Machine-learning estimates, not calculations

zinc-blende GaP, nearest-neighbor pair of a Mn_i interstitial and lithium at a gallium site
functional: estimated HSE06
remark: shallow levels aren't counted
CBM-referenced depth of ε(0/-1): 0.92 eV